A fitted model's guesses (not first-principles results).

Fm-3m CaF2(111) on P63/mmc WSe2(0001), fit 2 by ML-r²SCAN+rVV10 with HSE06 band edges => valence band lineup (CaF2 measured from WSe2) -4.6 eV
Sc2TaB6 (P6/mmm), (10-12) facet by ML-DFT (r2SCAN) => surface energy 3.0 J m⁻²
CdPb2As2 (R-3m) by ML-r²SCAN+rVV10 => predicted VBM–CBM gap 0.0 eV
(SiO2)0.726(Y2O3)0.274 glass by ML-r²SCAN+rVV10 (remark: a learned potential made the glass) => Young's modulus E 88 GPa
NbNiSe2 (P21/c) by ML-r²SCAN+rVV10 => plasma frequency 1.3 eV
LaWBa4 (C2/c), La vacancy migration, ion charge: 3, path: the easiest by ML-r²SCAN+U on a learned potential's paths => barrier height for migration 0.9 eV
Fmmm Cs2P3(111) on P-4m2 InGaAs2(100) [zincblende (110)] by ML-r²SCAN+rVV10 with HSE06 band edges => valence band lineup (Cs2P3 measured from InGaAs2) 0.3 eV
Sc2MgAu3Fe4 (P-4m2) by ML-DFT (r2SCAN) => predicted VBM–CBM gap 0.0 eV
Zn2Ti3O8 (P-1), (0 2 1) facet by an ML model of the study of adsorption in HSE06 (starting from r²SCAN's structures) => E_ads(F) from HSE06 1.6 eV
CdPSe3 bilayer by ML-r²SCAN+rVV10 (remark: this method failed a lab check) => ideal work of separation 0.25 J m⁻²
amorphous Al51Ga44Y5 oxynitride with 20% N by an ML model of a learned potential => mass density ρ_m 3.7 g/cm³
CsTl3Se2 (C2/m), (4 0 1) facet by ML-DFT (r2SCAN) => surface energy 0.1 J m⁻²
Pb2Cu(AsO4)2 (C2/m) by ML-hybrid DFT (HSE06) => predicted VBM–CBM gap 3.7 eV
GaP0.375Sb0.625–In0.625Ga0.375As heterointerface, coherently strained to (001)-oriented InP by ML-HSE06 + SOC (remark: this method failed a lab check) => conduction band lineup (In0.625Ga0.375As measured from GaP0.375Sb0.625) -0.8 eV
PdCa2Te3 (Cmc21), Te-on-Pd antisite (Te_Pd) by ML-DD-RSH-CAM (remark: further charges may be stable) => donor level (+1/0) above E_v 0.6 eV
LiIrS2 (R-3m) by ML-hybrid DFT (HSE06) => ion-clamped dielectric constant 9
trigonal SrMg2Sb2(0001) on top of tetragonal Sr4As2O(001) by ML-r²SCAN+rVV10 with HSE06 band edges => valence band lineup (SrMg2Sb2 measured from Sr4As2O) 0.6 eV
BaSiN2 (Cmce), Ca-for-Ba substitution (Ca_Ba) by ML-r²SCAN with HSE06 band edges (remark: further charges may be stable) => acceptor level (0/−1) above E_v 3.7 eV
Cd30SnSe16S16 (Cm) by ML-hybrid DFT (HSE06) => predicted VBM–CBM gap 1.5 eV
fcc Cu(111)/rhombohedral RbSmS2(10-11) interface, fit 2 by ML-r²SCAN+rVV10 with HSE06 band edges (remark: this method failed a lab check; 4f levels left out) => electron injection barrier 0.7 eV
Li2Ce2Si3 (Cmcm), (0 0 1) facet by ML-DFT (r2SCAN) => WF 3.4 eV
Mg6Ta2In6Pd9Pt7 (F222) by ML-DFT (r2SCAN) => modulus of elasticity in shear 48 GPa
In0.3125Ga0.6875As0.125Sb0.875–CdS0.4375Se0.5625 heterointerface, coherently strained to (001)-oriented ZnTe by ML-HSE06 + SOC (remark: this method failed a lab check) => conduction band lineup (CdS0.4375Se0.5625 measured from In0.3125Ga0.6875As0.125Sb0.875) -0.4 eV
Li2Ni(PO4)F (Pnma) by ML-hybrid DFT (HSE06) => predicted VBM–CBM gap 5.6 eV
amorphous Y50Pb50 oxide by ML-r²SCAN+rVV10 (remark: a learned potential made the glass) => Young's modulus E 51 GPa
Cd3Hg2H9C5ClO10 (C2/m) by ML-r²SCAN+rVV10 => B_0 35 GPa
K2MnV4GeO14 (Cmmm), (1 1 0) facet, from the bulk band edges by ML-hybrid DFT (HSE06) => ionization potential 6.6 eV
Si9Te27Se64 glass (at.%) by ML-r²SCAN+D3 (remark: a learned potential made the glass) => predicted E_g excluding tail states 1.3 eV
Li2Yb5O4(BO3)3 (P21/m) by ML-DFT (r2SCAN) (remark: without LO-TO splitting) => highest-frequency Γ mode without LO–TO splitting 1499 cm-1
Fe4Ni3Ir (Amm2) by ML-DFT (r2SCAN) => predicted VBM–CBM gap 0.0 eV
cubic LaS(100) with a cubic CaTe(100) overlayer by ML-r²SCAN+rVV10 (remark: this method failed a lab check) => work of separation W_sep 0.8 J m⁻²
CSeN (Pm) by ML-r²SCAN+rVV10 => heat of formation 0.3 eV per atom